Estimated by a model fitted to DFT

## Pnma HfSi(210) on P63/mmc Ti2AlN(0001)
ML-predicted r²SCAN+rVV10 results
work of separation: 3.9 J/m2

## tetragonal MoSi₂ (001) on cubic TmAu (110)
ML-predicted r²SCAN+rVV10 results
work of separation: 3.02 J/m2

## cubic LaPt₂ (110) on trirutile MgSb₂O₆ (100)
ML-predicted r²SCAN+rVV10 results
remark: this method failed a lab check: work of separation
work of separation: 2.56 J/m2

## hexagonal YB₂ (101̄0) on Cu3Au-type VIr₃ (100)
ML-predicted r²SCAN+rVV10 results
work of separation: 6.09 J/m2

## tetragonal SnO (001) on orthorhombic GdScO₃ (100)
ML-predicted r²SCAN+rVV10 results
work of separation: 0.45 J/m2

## hexagonal Hf₂S (101̄0) on orthorhombic InI (001)
ML-predicted r²SCAN+rVV10 results
remark: this method failed a lab check: work of separation
work of separation: 1.16 J/m2

## Ce (111)/Mo-terminated Mo₃Si (110)
ML-predicted r²SCAN+rVV10 results
remark: this method has passed no lab check, and failed one on pairs that react
work of separation: 3.76 J/m2

## tetragonal Ba₂PbO₄ (001) on cubic CaO (100)
ML-predicted r²SCAN+rVV10 results
work of separation: 0.64 J/m2

## hexagonal Nb₄AlC₃ (0001) on hexagonal ZnO (101̄0)
ML-predicted r²SCAN+rVV10 results
remark: this method failed a lab check: work of separation
work of separation: 3.01 J/m2

## R-3m RbNdSe2(10-14) on I-42d AgAlS2(110)
ML-predicted r²SCAN+rVV10 results
work of separation: 0.55 J/m2

## tetragonal TiH₂ (112) on tetragonal PdHg (110)
ML-predicted r²SCAN+rVV10 results
work of separation: 1.85 J/m2

## cubic Laves phase YRh₂ (110) on InSe (0001) [P6̄m2]
ML-predicted r²SCAN+rVV10 results
remark: this method failed a lab check: work of separation
work of separation: 1.52 J/m2